Compound	Space group	System	Method	Remark	Result
triclinic PdSn₅Co₄Cr₃Se₃ (001)	P1	-	ML-PBEsol	-	WF 4.63 eV
tetragonal InCdMgCuSe₄	I-4	-	an ML model of an optimally tuned hybrid with spin-orbit coupling	-	predicted E_gap 1.69 eV
orthorhombic HfRa₂O₄	Pnma	at 300 K	ML-r2SCAN	-	lattice contribution to thermal conductivity in the isotopically pure limit 1.15 W/m-K
GaSe (0001) (P6₃/mmc)/Ge (111) (Fd-3m) heterojunction	-	-	ML-r²SCAN+rVV10 with HSE06 band edges	-	valence band offset ΔE_v (positive if lower in Ge) -0.96 eV
Zr3Si2 on GaN(10-10)	-	-	ML-r2SCAN	-	γ_int 0.58 J/m²
In11As9P2	P-6	Pm on In's site, in the growth that favours it most	ML-r²SCAN+rVV10 with HSE06 band edges	further charges may be stable	formation energy with the Fermi level at midgap 1.76 eV
Sc₂Pt/β-Ga₂O₃ (001)	-	-	ML-r²SCAN with HSE06 band edges	this method failed a lab check	Schottky barrier to the conduction band -0.12 eV
Fe (110) in contact with B-ended W₂B (001) (CuAl2 type)	-	-	ML-r²SCAN+rVV10	this method failed a lab check	interfacial work of separation 4.90 J/m²